Estimates, from a fitted model

For each compound: ML-estimated band gap [electronvolts]; ML-estimated room-temperature thermal conductivity [W/mK]; ML-estimated θ_D [K]; ML-estimated melting temperature [K]; ML-estimated Young's modulus [GPa]
CaLiSb (P$\bar{6}$2m) 1.33 2.98 302 1500 69
Gd(BS2)3 2.85 2.05 337 1200 67
Rb$_{1.92}$Cs$_{0.08}$ZnSiSe$_{4}$ 2.97 0.69 166 1000 25
HgAl$_{0.1}$Ga$_{1.9}$Se$_{4}$ 1.98 1.17 206 1200 54
Ca$_{3}$Co$_{0.5}$Ir$_{1.5}$O$_{6}$ 0.83 2.79 349 1700 130
Ga$_{1.99}$Ca$_{0.01}$O$_{3}$ (C2/m) 4.85 14.2 560 2100 220
K₂PdI₂Cl₄ 1.54 0.83 150 620 18
EuLi$_{0.2}$PTl$_{0.8}$Se$_{4}$ 1.84 0.69 157 950 31
KIn$_{0.8}$La$_{0.2}$S$_{2}$ (C2/c) 3.01 1.05 222 1200 38
CdSb1.99As0.01O6 (P-31m) 3.36 8.6 386 1600 140
CsTl$_{0.8064}$Dy$_{0.0336}$Cl$_{3}$ 2.49 0.494 128 710 17
RbH2(BrO3)3 (P1) 5.11 0.98 225 470 27
LiEuS$_{2}$ 1.80 2.75 284 1500 66
Rb$_{4}$Ag$_{9}$(BiSe$_{3}$)$_{4}$ 0.94 0.236 148 930 33
I$_{2}$Cd(P$_{2}$O$_{7}$)$_{2}$ 4.01 1.81 308 920 59
KB$_{15}$ 0.58 57 1111 2200 340
TiSe$_{0.19}$O$_{1.81}$ (P$\bar{3}$m1) 1.51 3.23 546 1800 170
AsK$_{2}$O$_{6}$Sb 4.11 3.04 366 1400 76
NaPrO$_{2}$ 4.55 3.08 390 2000 120
MgTe$_{0.98}$Se$_{0.02}$ 3.49 5.8 199 1500 33
Na$_{2}$TiAg$_{2}$S$_{4}$ 2.07 0.73 231 1100 39
TiCuO$_{3}$ 2.52 4.08 451 1700 140
CrNi$_{3}$Fe$_{4}$S$_{12}$ 0.17 2.91 364 1200 100
ZnIn$_{3}$Ag$_{4}$AsS$_{9}$ 1.90 0.56 223 1100 48